A machine-learned model estimated all of the following values to approximate the stated functional; they are not calculations or measurements. Some random noise has been added.

The surrogate HSE functional places the vacancy-dopant cluster binding energy (amount by which the neutral cluster lies below all its isolated neutral parts) for a cluster of three Bi substituted next to a vacancy in diamond cubic elemental silicon (Fd-3m) at 5.36 eV.
The value we adopt for the surrogate r²SCAN+rVV10 relaxed work of separation of Ag(111)/Ti-terminated Ti5Si3(10-11) (Mn5Si3 type) with 4.1 silicon atoms per square nanometre between film and substrate (remark: this method has passed no lab check, and failed one on pairs that react) is 2.0 J/m².
If you need the interfacial segregation energy for aluminum on a host lattice site at the plane of contact between Sn and Si(001) (remark: an idealized interface), surrogate r²SCAN gives about -1.2 eV.
Result for an adsorbed tantalum atom paired with the palladium adatom at nearest-neighbour distance in ML MoSe2, surrogate HSE level, binding energy (drop in energy from two distant neutral defects to one neutral pair): 2.1 eV.
